formula	method	remark	n-type barrier height [eV]
hexagonal Ru (0001)/half-Heusler LiAlSi (110) stack	ML-r2SCAN+rVV10 with HSE06 band edges	this method failed a lab check	0.1
hexagonal La (0001)/rhombohedral InF3 (10-11) stack	ML-r2SCAN+rVV10 with HSE06 band edges	this method failed a lab check	-0.1
Fd-3m Ti2C(111) on Pn-3m Ag2O(100)	ML-r2SCAN+rVV10 with HSE06 band edges	this method failed a lab check	0.0
cubic ScPd3 (100)/orthorhombic ScAlN2 (100) [wurtzite (11-20)] stack	ML-r2SCAN+rVV10 with HSE06 band edges	this method failed a lab check	2.1
tetragonal TiAl (001)/trigonal ZrS2 (0001) stack	ML-r2SCAN+rVV10 with HSE06 band edges	this method failed a lab check	0.2
P-31m Ta2N(0001) on Fm-3m BaO(100)	ML-r2SCAN+rVV10 with HSE06 band edges	this method failed a lab check	0.0
Pnma Co2Si(101) on Cm AlGa3N4(010) [wurtzite (11-20)]	ML-r2SCAN+rVV10 with HSE06 band edges	this method failed a lab check	1.5
TaN (11-20) (P-62m)/monoclinic TaON (11-1) stack	ML-r2SCAN+rVV10 with HSE06 band edges	this method failed a lab check	1.0